Estimates for ideal, clean interfaces

film of YGe(010) [Cmcm] on AgCuS(001) [Cmcm]
functional: surrogate r2SCAN+rVV10
remark: this method failed a lab check: work of separation
work of interfacial separation: 2.1 J m⁻²